# Values estimated by a neural network for materials that may not exist (not simulated directly)

When ZnH$_7$C$_2$Se$_3$S$_8$N [#2] is calculated with ML-r2SCAN+rVV10 shifted to the HSE06 gap, the direct absorption edge (α = 1 μm⁻¹) is 2.88 eV.

When MgCoAs2 [Fmmm] is calculated with ML-r²SCAN, the minimum principal-axis bare plasma energy ħω_p,min is 2.27 eV.

When Al$_8$Ir$_2$V [#71] is calculated with ML-r²SCAN, the L* value is 73.5.

We ran ML-HSE06 with spin–orbit coupling on Al0.125Ga0.875As0.5Sb0.5/InP on In0.1875Ga0.8125Sb(110) and found that its predicted band gap E$_g$ of the first layer is 0.255 eV.